Machine-learning estimates, not calculations

Compound & Theory & Remark & Work of separation [J/m²] \\
\hline
hexagonal ScB$_2$ (0001)/cubic Si (100) & ML-r2SCAN+rVV10 & this method failed a lab check: work of separation & 3.43 \\
cubic PdCu$_3$ (111)/fcc Cu (110) & ML-r2SCAN+rVV10 & - & 3.15 \\